Task: estimate the ML-r²SCAN result for Y4GeSe3 [Cmmm].
Answer: bulk resistivity at room temperature 24 μΩ-cm

Q: What does ML-PBEsol + spin-orbit coupling give for Sc4Pa3Ta [P1]?
A: The bulk resistivity at room temperature is 160 μΩ-cm.

Q: What does ML-r²SCAN give for trigonal Si3Ni9Pd3Pb [P3, No. 143]?
A: The bulk resistivity at room temperature is 35 μΩ-cm.

Task: estimate the ML-r²SCAN result for cubic Zr3TaC4 [Pm-3m, No. 221].
Answer: bulk resistivity at room temperature 20 μΩ-cm

Task: estimate the ML-r²SCAN result for Th8In12Cu21Au7 [P-6c2].
Answer: bulk resistivity at room temperature 50 μΩ-cm

Q: What does ML-PBEsol + spin-orbit coupling give for hexagonal ordered HfSn0.5Ge0.5 [P6_3/mmc, No. 194]?
A: The bulk resistivity at room temperature is 30 μΩ-cm.

Task: estimate the ML-r²SCAN result for tetragonal Mg2Sc9InRh3 [I4mm, No. 107].
Answer: bulk resistivity at room temperature 82 μΩ-cm

Task: estimate the ML-r²SCAN result for trigonal Zr3TaPb2C3 [P3m1, No. 156].
Answer: bulk resistivity at room temperature 19 μΩ-cm

Task: estimate the ML-PBEsol + spin-orbit coupling result for orthorhombic ordered HfSi0.75Ge0.25 [Pmm2, No. 25].
Answer: bulk resistivity at room temperature 22 μΩ-cm

Task: estimate the ML-r²SCAN result for tetragonal BaCu2Sb2 [P4/nmm, No. 129].
Answer: bulk resistivity at room temperature 21 μΩ-cm

Q: What does ML-r²SCAN give for Hf4Tc3Sn2W3 [P-31m]?
A: The bulk resistivity at room temperature is 37 μΩ-cm.

Task: estimate the ML-r²SCAN result for BaYBiIrAu [P4/mmm].
Answer: bulk resistivity at room temperature 36 μΩ-cm

Q: What does ML-r²SCAN give for Y6Mg2ZnB3C3 [Cmm2]?
A: The bulk resistivity at room temperature is 56 μΩ-cm.

Q: What does ML-GGA-PBEsol give for Sr6MgPd [Amm2]?
A: The bulk resistivity at room temperature is 39 μΩ-cm.

Q: What does ML-GGA-PBEsol give for Ni6Zn5In [P2/m]?
A: The bulk resistivity at room temperature is 4.6 μΩ-cm.

Task: estimate the ML-r²SCAN result for cubic Ti5MoPt4 [I-43m, No. 217].
Answer: bulk resistivity at room temperature 60 μΩ-cm

Task: estimate the ML-r²SCAN result for hexagonal LaPdPb [P-62m, No. 189].
Answer: bulk resistivity at room temperature 50 μΩ-cm

Q: What does ML-r²SCAN give for orthorhombic Re2B [Fddd, No. 70]?
A: The bulk resistivity at room temperature is 51 μΩ-cm.

Task: estimate the ML-r²SCAN result for monoclinic Hf8C3N2 [C2/m, No. 12].
Answer: bulk resistivity at room temperature 41 μΩ-cm

Q: What does ML-r²SCAN give for cubic Si3Hg [Pm-3n, No. 223]?
A: The bulk resistivity at room temperature is 39 μΩ-cm.

Q: What does ML-GGA-PBEsol give for cubic LiTi3Sb4 [Pm-3m, No. 221]?
A: The bulk resistivity at room temperature is 42 μΩ-cm.

Task: estimate the ML-r²SCAN result for cubic IrBe4Ga [F-43m, No. 216].
Answer: bulk resistivity at room temperature 25 μΩ-cm

Q: What does ML-r²SCAN give for Sc3Ti3CrAu [P63/mmc]?
A: The bulk resistivity at room temperature is 151 μΩ-cm.

Task: estimate the ML-PBEsol + spin-orbit coupling result for Sr6InGa2Ge6Au3 [P21/c].
Answer: bulk resistivity at room temperature 89 μΩ-cm